# Properties predicted by machine learning (not first-principles results)

| Crystal | Space group | Functional | Plasma frequency [eV] |
|---|---|---|---|
| NaLi₂Ga | No. 225 | ML-DFT-r2SCAN | 6.10 |